Ca5MgIn6 (space group Immm, orthorhombic) by ML-DFT (r2SCAN) => density 4.6 g/cm³